Neural-network predictions for materials that may not exist (not calculations):

Crystal	Space group	Method	Remark	Predicted VBM–CBM gap [eV]
Zn6PbO8	Fm-3m	an ML model of an optimally tuned hybrid with spin-orbit coupling	-	2.55
K6Os3Nb3O12(BO3)4	C2/m, #12	ML-HSE06	-	1.67
Cs2LaGdO4	P-3m1, #164	ML-HSE06	-	4.17
Np5Sc5Te8	P-1, #2	ML-HSE06	-	0.00
Mg2ScAlO5	Cmcm	ML-HSE06	-	5.73
LiThGeAuSe6	P1, #1	ML-HSE06	-	1.23
Cs2BaF4	P2/c, #13	ML-HSE06	-	7.43
Ba2HBr2F	P4/nmm	ML-HSE06	-	4.78
K3NpPu2Se6	C2/m, #12	ML-G0W0 with spin-orbit coupling	-	1.68
Sr2BiInTe5	Cmc21	ML-HSE06	-	1.41
SnNa2F6	P4/mmm, #123	ML-HSE06	-	7.25
AsMgSe2	P1, #1	ML-HSEsol	-	1.27
K7LiLa2Sc14Cl48	P-1, #2	ML-HSE06	-	1.04
H16C17SeN4O9	P-1, #2	ML-HSE06	-	2.96
CsAg(NO3)2	C2/m, #12	ML-DD-r2SCANH with spin-orbit coupling	-	6.91
Ga4WO6Se2	Pm, #6	ML-G0W0 with spin-orbit coupling	-	2.11
Sr2MgZrO6	I4/m	ML-evGW0	-	4.48
SrAg2CrF8	P2/m	ML-HSE06	-	0.14
Rb2MgZnP2	Ibam, #72	ML-DD-r2SCANH with spin-orbit coupling	-	2.41
FeTh2Pt	I-4m2, #119	ML-HSE06	-	0.00
LiAl8Sn2P2BrO3	P21/c, #14	ML-HSE06	-	0.49
Rb6CdBr8	Fm-3m	ML-HSE06	-	4.59
ZnSnSbP	Cc, #9	ML-HSE06	-	0.93
Zn2GaGe9Pt6	P-6m2, #187	ML-HSE06	-	0.00
LiTa3Mn2Co2O10	P1, #1	ML-HSE06	-	2.33
K5CaNi6O12	P1, #1	ML-HSE06	-	2.17
Ca2MgLu2Si3O12	P-1, #2	ML-HSE06	-	6.48
C14H6K2O18Tb2	P-1, #2	ML-HSE06	4f levels left out	4.54
Ba2ScAlS5	Cmc21, #36	ML-HSE06	-	2.94
NiSe	P63/mmc	ML-HSE06	-	0.76
MgSi12As4N12F31	P1, #1	ML-HSE06+D3	-	2.32
Sc5Os2O12	C2/m, #12	ML-HSE06	-	1.38